Estimates for ideal, clean interfaces

ML-estimated r²SCAN+rVV10 run on film of Ga4GeO8(001) on AlInAs2(001) [zincblende (100)] finished: work per unit area to separate the interface into two free surfaces = 0.76 J m-2
ML-estimated r²SCAN+rVV10 run on R-3m Bi4Se3(0001) on Pnma Sb2S3(100) (remark: this method failed a lab check: work of separation) finished: work per unit area to separate the interface into two free surfaces = 0.26 J m-2